Machine-learning estimates, not calculations

ML-predicted HSE06 run on monoclinic HfO2 in P21/c, Cd substituting for Hf adjacent to a single Al atom replacing Hf finished: binding energy at E_F = the conduction band's bottom = -0.1 eV